Estimates for ideal, clean interfaces

ML-estimated r2SCAN+rVV10 run on P4/mmm Ba2Nb5O9(001) on Pm-3m FeNi3(111) finished: ideal work of separation = 2 J m-2
ML-estimated r2SCAN+rVV10 run on Fm-3m Au(100)/Cmcm BaPd(010) interface finished: ideal work of separation = 1.7 J m-2
ML-estimated r2SCAN+rVV10 run on P4/mmm TiAl(110) on P42/mnm ZnSb2O6(100) (remark: this method failed a lab check: work of separation) finished: ideal work of separation = 3.8 J m-2
ML-estimated r2SCAN+rVV10 run on P-3m1 Co2AlSi2(0001)/Fm-3m LiF(100) interface (remark: this method failed a lab check: work of separation) finished: ideal work of separation = 0.3 J m-2
ML-estimated r2SCAN+rVV10 run on P-62m TaN(11-20)/P-6m2 WC(10-10) interface finished: ideal work of separation = 2.4 J m-2
ML-estimated r2SCAN+rVV10 run on Au(111)/Nb2C(01−11) (remark: this method has passed no lab check, and failed one on pairs that react) finished: ideal work of separation = 3 J m-2
ML-estimated r2SCAN+rVV10 run on I4/mmm La2BiO2(101)/I4_1/amd YVO4(100) interface (remark: this method failed a lab check: work of separation) finished: ideal work of separation = 1 J m-2
ML-estimated r2SCAN+rVV10 run on Cmcm Pd3S(001)/Cmcm ZrGe2(010) interface finished: ideal work of separation = 2.8 J m-2
ML-estimated r2SCAN+rVV10 run on Re(0001)/CaSnO3(001) (remark: this method failed a lab check: a work of adhesion's change between two substrates) finished: ideal work of separation = 2.3 J m-2
ML-estimated r2SCAN+rVV10 run on Mg(0001)/Ta2O5(100) (remark: this method failed a lab check: a work of adhesion's change between two substrates) finished: ideal work of separation = 0.9 J m-2
ML-estimated r2SCAN+rVV10 run on Pm-3m NiAl(110) on R-3m BaSiF6(11-20) (remark: this method failed a lab check: work of separation) finished: ideal work of separation = 0.3 J m-2
ML-estimated r2SCAN+rVV10 run on Fm-3m K2S(110)/I4/mmm K2UO4(001) interface finished: ideal work of separation = 0.3 J m-2